A fitted model's guesses for known or invented materials

ML-DD-r2SCANH with spin-orbit coupling gives YAgSe₂ in R3̄m, #166 a predicted band gap of 2.39 eV.
ML-r2SCAN+rVV10 predicts that delafossite-type PdCoO₂(011̄2) covered by Zn(0001) (remark: this method failed a lab check) has a work of separation of 1.48 J/m².
ML-r2SCAN+rVV10 gives PbBi₂Cs₂S₃F₆ in C2/m, #12 a predicted band gap of 1.59 eV.
ML-r²SCAN predicts that a dilute Ir solute in Cu in Fm-3m has a heat of solution from its element of 0.34 eV.
ML-r²SCAN predicts that Ba3Eu4O12 in Im-3m has a plasma frequency of 1.30 eV.
ML-r²SCAN predicts that the a-ZrO₂–CrY interface (remark: a learned potential made the glass) has a unrelaxed work of separation of 4.21 J/m².
ML-r²SCAN predicts that the (110) facet of AuTiFe₂ in Fm3̄m, #225 has a work function of 4.49 eV.
ML-r²SCAN predicts that La₄Li₈Na₄SbP₇ in P2₁, #4 has a static dielectric constant of 20.4.
ML-r²SCAN gives Ba₃P₂F₄ in P2/c, #13 a shear modulus of 20.2 GPa.
ML-r2SCAN+rVV10 gives AuGeSb in C2, #5 a bulk modulus of 70 GPa.
ML-r2SCAN+rVV10 predicts that wolframite-type MgWO₄(010) covered by Ni(001) (remark: this method failed a lab check) has a work of separation of 1.04 J/m².
ML-HSE predicts that Al₇LiIO₄F₁₉ in Cmcm, #63 has an electronic permittivity of 2.27.
ML-r2SCAN+rVV10 gives melt-quenched amorphous Sn₀.₈₇Zn₀.₁In₀.₀₃O₁.₈₈₅ (remark: a learned potential made the glass) a formation energy of -1.72 eV/atom.
ML-r²SCAN gives the (010) surface of K4V2Cu3Pb2O14 in C2/c (from the bulk band edges) an ionization energy of 4.92 eV.
ML-HSE06 + spin-orbit coupling predicts that AlP0.5Sb0.5/In0.1875Al0.8125As0.5Sb0.5 on InP(110) (remark: this method failed a lab check) has a hole barrier from the first layer into the second of -0.25 eV.
ML-r²SCAN gives AlNbHf₂ in P4/mmm, #123 a bulk modulus of 125 GPa.